# ML estimates for possibly hypothetical materials

[ML-r2SCAN and r2SCAN+rVV10] MgGaInS4 (space group R3): ε(0) = 7.9
[ML-r2SCAN+rVV10 with HSE06 band edges] hexagonal ZnO(10-10) with a cubic Dy2O3(110) overlayer (remark: 4f levels left out): valence band discontinuity ΔEv (positive if higher in Dy2O3) = -0.46 eV
[ML-r2SCAN+rVV10] amorphous Ta56Ge23Ga13Zr8 oxide (remark: a learned potential made the glass): Young's modulus (Y) = 84 GPa
[ML-DFT (r2SCAN)] Na2PuZr2S6 (space group No. 12): bulk modulus = 42.0 GPa
[ML-DFT-PBEsol] Na4InAsP2 (space group R3m): bulk modulus = 30.3 GPa
[ML-DFT (r2SCAN)] Ta3Sn/H-terminated diamond(001) metal-semiconductor junction: interfacial energy = 1.68 J/m^2
[ML-r2SCAN+rVV10] Al24.1Si8.4Sc5.7O61.7 glass (remark: a learned potential made the glass): Young's modulus (Y) = 124 GPa
[ML-DFT (r2SCAN)] Zr2CuCd (space group No. 166): bare plasma frequency ωpl = 3.47 eV
[ML-DFT (r2SCAN)] Si22.8Zn7P3.5Ge1.8O64.9 glass (remark: a learned potential made the glass): εs = 5.00
[ML-DFT (r2SCAN)] In3PO7 (space group No. 59): enthalpy of formation = -1.98 eV atom⁻¹
[ML-DFT (r2SCAN)] (121)-oriented Cu4Ge surface (space group No. 87): vacuum work function = 4.84 eV
[ML-r2SCAN+rVV10] zirconium-germanium-tellurium glass (31 at.% Zr, 22 at.% Ge and 47 at.% Te) (remark: a learned potential made the glass): E_form = -0.49 eV atom⁻¹